C14H13CoNO7 (P-1), neutral oxygen vacancy (VO), O-rich growth conditions
functional: ML-r²SCAN
formation energy: 3.6 eV

FeCo3Cu2 (P1), (10-1) surface
functional: ML-r²SCAN
work function: 4.5 eV